crystal; theory; remark; conduction band step from the first layer to the second layer [eV]
LaAl0.75Lu0.25O3/KNbO3 on KNbO3(001); an ML model of a dielectric-dependent hybrid+SOC; this method failed a lab check; -3.24
β-Al0.5In0.25Ga1.25O3/β-AlInxGa1−xO3 (x = 0.25) heterostructure, coherently strained to (001)-oriented β-Al0.5Ga1.5O3; an ML model of a dielectric-dependent hybrid+SOC; this method failed a lab check; 0.35